ML-r²SCAN+U gives a neutral Ca vacancy in Ca2BiGaO5 (space group I4mm) (Ca-rich) an energy of formation of 6.73 eV. ML-r²SCAN+rVV10 gives NbAlO3 in bilayer form (remark: this method failed a lab check) a reversible work of separation per unit interface area of 0.408 J/m^2. ML-r²SCAN+rVV10 with HSE06 band edges predicts that the point defect Nb(Sn) in monoclinic SnCdSbP (space group Cc, No. 9) (remark: further charges may be stable) has a (+/0) CTL above the VBM of 0.15 eV. ML-r²SCAN predicts that monoclinic palladium germanide (Pd3Ge4) (space group C2/m, No. 12) has a room-temperature resistivity of 30.2 μΩ cm. ML-r²SCAN+rVV10 gives Fm-3m Pt(100) on Pna21 MgSiN2(010) (remark: this method failed a lab check) a work of separation (WoS) of 2.61 J/m^2. ML-PBEsol predicts that orthorhombic intermetallic HfZr2Co2 (space group Ima2, No. 46) has a room-temperature resistivity of 96 μΩ cm. ML-r²SCAN+rVV10 with HSE06 band edges predicts that a film of KSmS2(10-14) [R-3m] on AlGa3N4(010) [Cm] [wurtzite (11-20)] (remark: 4f levels left out) has a VBM of KSmS2 relative to AlGa3N4 of -0.01 eV. ML-r²SCAN+rVV10 predicts that triclinic C13H11ClPa2O2 (space group P-1, No. 2) has an electron effective mass of 26.8 m_0. ML-r²SCAN gives a-ZrO2 covered by Os3Ta, with 7 O/nm² at the interface (remark: a learned potential made the glass) an unrelaxed W_sep of 2.83 J/m^2. ML-PBEsol gives orthorhombic strontium silicide (Sr2Si) (space group Cmcm, No. 63) a bulk modulus B of 28.9 GPa. ML-r²SCAN gives the (010) face of monoclinic intermetallic ReRh2Pt2 (space group C2/m, No. 12) an electron work function of 5.10 eV. ML-r²SCAN predicts that trigonal samarium oxide (Sm2O3) (space group P-31m, No. 162) has an electron effective mass of 0.90 m_0.